Surrogate-model predictions

{"formula": "m-ZrO2", "case": "defect pair of As incorporated on the Zr sublattice and an O vacancy (As_Zr–V_O)", "xc": "ML-predicted hybrid DFT (HSE06)", "E_bind (positive means attraction) for As_Zr⁻ + V_O⁰ ⇌ (As_Zr-V_O)⁻ [eV]": 1.63}
{"formula": "2H-MoS2", "sg": "#194", "case": "defect pair of Hf incorporated on the Mo sublattice and Si incorporated on the S sublattice (Hf_Mo–Si_S)", "xc": "ML-hybrid DFT (HSE06)", "E_bind (positive means attraction) for Hf_Mo⁻ + Si_S⁰ ⇌ (Hf_Mo-Si_S)⁻ [eV]": 0.35}
{"formula": "α-quartz SiO2", "sg": "#154", "case": "defect pair of Ge incorporated on the Si sublattice and a Cu interstitial (Ge_Si–Cu_i)", "xc": "estimated hybrid DFT (HSE06)", "E_bind (positive means attraction) for Ge_Si⁰ + Cu_i⁺ ⇌ (Ge_Si-Cu_i)⁺ [eV]": 0.1}
{"formula": "cubic Y2O3", "sg": "#206", "case": "defect pair of Ca incorporated on the Y sublattice and Fe incorporated on the Y sublattice (Ca_Y–Fe_Y)", "xc": "ML-predicted hybrid DFT (HSE06)", "E_bind (positive means attraction) for Ca_Y⁻ + Fe_Y⁻ ⇌ (Ca_Y-Fe_Y)²⁻ [eV]": -0.14}
{"formula": "GaAs", "case": "defect pair of P incorporated on the Ga sublattice and W incorporated on the Ga sublattice (P_Ga–W_Ga)", "xc": "ML-predicted hybrid DFT (HSE06)", "E_bind (positive means attraction) for EF = Ev + Eg/2 [eV]": 0.1}
{"formula": "c-BN", "case": "defect pair of Sb incorporated on the B sublattice and a vanadium interstitial", "xc": "estimated hybrid DFT (HSE06)", "E_bind (positive means attraction) for neutral defects [eV]": 2.44}
{"formula": "GaN", "case": "defect pair of P incorporated on the N sublattice and a Co interstitial (P_N–Co_i)", "xc": "surrogate hybrid DFT (HSE06)", "E_bind (positive means attraction) for n-type limit, EF = Ec [eV]": 0.2}
{"formula": "monoclinic HfO2", "sg": "#14", "case": "defect pair of a F interstitial and a vanadium interstitial", "xc": "estimated hybrid DFT (HSE06)", "E_bind (positive means attraction) for F_i⁻ + vanadium_i²⁺ ⇌ (F_i-vanadium_i)⁺ [eV]": 0.83}
{"formula": "α-quartz GeO2", "sg": "#152", "case": "defect pair of Mo incorporated on the Ge sublattice and P incorporated on the O sublattice (Mo_Ge–P_O)", "xc": "surrogate hybrid DFT (HSE06)", "E_bind (positive means attraction) for Mo_Ge²⁺ + P_O²⁺ ⇌ (Mo_Ge-P_O)⁴⁺ [eV]": -1.06}
{"formula": "cuprite Cu2O", "case": "defect pair of Fe incorporated on the Cu sublattice and a Cu vacancy (Fe_Cu–V_Cu)", "xc": "surrogate hybrid DFT (HSE06)", "E_bind (positive means attraction) for p-type limit, EF = Ev [eV]": 0.5}
{"formula": "3C-SiC", "sg": "F-43m", "case": "Sr on Si's site next to a vacancy of C", "xc": "ML-hybrid DFT (HSE06)", "E_bind (positive means attraction) for Sr_Si²⁻ + V_C⁺ ⇌ (Sr_Si-V_C)⁻ [eV]": 4.32}
{"formula": "C", "sg": "#227", "case": "defect pair of P at a substitutional site and Ti at a substitutional site (P_C–Ti_C)", "xc": "surrogate hybrid DFT (HSE06)", "E_bind (positive means attraction) for P_C⁺ + Ti_C⁰ ⇌ (P_C-Ti_C)⁺ [eV]": -1.26}